ML estimates for materials that may not exist (not simulated directly):

| compound | space group | functional | effective mass (holes) [mₑ] |
|---|---|---|---|
| Ta2Nb3O10F5 | Pmm2 | ML-r2SCAN+rVV10 | 2.31 |
| Na2LaGdMo4O16 | P2, #3 | ML-r²SCAN | 5.9 |
| rhodium diphosphide (RhP2) | P2_1/c, #14 | ML-r²SCAN | 0.39 |
| Rb4Ag2SbP | Amm2 | ML-r2SCAN+rVV10 | 2.88 |
| C11H9F3P2O3 | P-1 | ML-r2SCAN+rVV10 | 9.2 |
| Rb4EuI6 | R-3c, #167 | ML-r2SCAN+rVV10 | 48 |
| MoAsO4 | Cc, #9 | ML-r2SCAN+U+rVV10 | 3.3 |
| LaAgSnTe3 | P2_1/m, #11 | ML-r2SCAN+rVV10 | 0.62 |
| SnSiSe4 | I-4, #82 | ML-r2SCAN+rVV10 | 1.05 |
| Ba7I2F12 | I4/mmm, #139 | ML-r²SCAN | 2.39 |
| AgHg3Ti3NbO12 | P2_12_12_1, #19 | ML-r²SCAN | 6.7 |
| Ga16Al16As31P | Fmm2 | ML-r²SCAN | 0.45 |